Neural-network predictions for known or invented materials.

Compound; Space group; Case; Functional; Result
ZnMn₃B₄(010) slab; Pmmm; -; ML-r²SCAN; E_ads(H) from r2SCAN -0.30 eV
In₄Ba₉(100) slab; I4/m; -; an ML model of the study of adsorption in HSE06+D4 (starting from r2SCAN's structures); OH adsorption energy (HSE06+D4) -2.25 eV
FeAs; F-43m; (110) surface; ML-RPBE; RPBE adsorption energy of H 0.13 eV
GaTi₃B₂(101̄0) slab; P6₃/mmc; -; ML-RPBE; adsorption energy of CO calculated with the RPBE functional -1.72 eV
strontium dialuminate(010) slab; C2/c; -; ML-r²SCAN; E_ads(S) from r2SCAN -0.12 eV
AuFeZr₄(211) slab; P4/mcc; -; ML-RPBE; adsorption energy of CO calculated with the RPBE functional -2.60 eV
PdIr₂Y₄(0001) slab; R3̄m; -; ML-RPBE; RPBE adsorption energy of H -0.52 eV
TlHf2S4; P21/m; (101) surface; ML-RPBE; RPBE adsorption energy of H 0.17 eV
Rh₂SnGa₁₄In₄(101̄0) slab; P3̄m1; -; an ML model of the study of adsorption in HSE06 (starting from r2SCAN's structures); DFT-HSE06 adsorption energy of atomic hydrogen 0.11 eV
Ca2GdO3; Immm; (103) surface; an ML model of the study of adsorption in HSE06 (starting from r2SCAN's structures); DFT-HSE06 adsorption energy of atomic hydrogen -0.67 eV
RhZr; R-3m; (0001) surface; ML-RPBE; adsorption energy of OH calculated with the RPBE functional -1.51 eV
Ni₄As₃Pt₂(310) slab; I4mm; -; ML-RPBE; RPBE adsorption energy of H -0.24 eV
PaY₃Na₃S₈(101̄7) slab; R3̄m; -; an ML model of the study of adsorption in HSE06+D4 (starting from r2SCAN's structures); energy of adsorption of sulfur from D4-corrected HSE06 -1.08 eV
Sn₂Ga₄In₂Mg(001) slab; I4/mmm; -; ML-BEEF-vdW, on RPBE's structures; adsorption energy ΔE_S calculated with the BEEF-vdW functional -0.42 eV
KCrSnS4; Pm; (10-1) surface; ML-r²SCAN; E_ads(F) from r2SCAN 0.04 eV
WZrC₂(101̄4) slab; R3̄m; -; an ML model of the study of adsorption in HSE06+D4 (starting from r2SCAN's structures); energy of adsorption of nitrogen from D4-corrected HSE06 -0.22 eV
Ag₃PSe₄(100) slab; C2; -; an ML model of the study of adsorption in HSE06 (starting from r2SCAN+rVV10's structures); HSE06 adsorption energy of CO -0.15 eV
IrCo₂La₆(0001) slab; P3̄1m; -; ML-RPBE; RPBE adsorption energy of O -2.33 eV
CrMoAs₂(110) slab; Pmn2₁; -; an ML model of the study of adsorption in HSE06+D4 (starting from r2SCAN's structures); energy of adsorption of nitrogen from D4-corrected HSE06 -0.37 eV
calcium pyroarsenate(001) slab; C2/m; -; an ML model of the study of adsorption in HSE06 (starting from r2SCAN's structures); HSE06 adsorption energy of CO -0.27 eV
Cu₂BaGe₂(110) slab; I4/mmm; -; ML-RPBE; adsorption energy of CH₃ calculated with the RPBE functional 0.79 eV
VPdTi(210) slab; Pnma; -; ML-r²SCAN; E_ads(S) from r2SCAN -3.22 eV
CuSiAsTe(0001) slab; P3̄m1; -; ML-RPBE; RPBE adsorption energy of Cl 0.25 eV
Nb₄CrS₈(0001) slab; P6₃/mmc; -; ML-BEEF-vdW, on RPBE's structures; BEEF-vdW adsorption energy of CO -1.25 eV
GaPt₃(100) slab; P4/mbm; -; ML-RPBE; adsorption energy of OH calculated with the RPBE functional 0.43 eV
Cu₂GeTe₂S(010) slab; Imm2; -; ML-r²SCAN; E_ads(F) from r2SCAN 0.30 eV
Zn₂Hf₃O(001) slab; I4̄m2; -; ML-r²SCAN; E_ads(H) from r2SCAN -0.74 eV
Rh₂RuTi(001) slab; P2/m; -; ML-RPBE; adsorption energy of CO calculated with the RPBE functional -1.54 eV
MnTh₇Ge₈O₃₂(102) slab; P4̄; -; ML-RPBE; RPBE adsorption energy of H -1.37 eV
ThAlSn; Pnma; (101) surface; an ML model of the study of adsorption in HSE06 (starting from r2SCAN's structures); DFT-HSE06 adsorption energy of atomic oxygen -2.52 eV
Pd4CoBi2; I4/mcm; (110) surface; ML-RPBE; RPBE adsorption energy of H -0.18 eV
Mg₃Si₂(011̄5) slab; R3̄m; -; an ML model of the study of adsorption in HSE06+D4 (starting from r2SCAN's structures); COOH adsorption energy (HSE06+D4) -1.68 eV